Surrogate-model predictions

Q: What does ML-r2SCAN+rVV10 give for RuTe2(110)/SrO(100)?
A: The interface separation energy is 0.48 J/m2.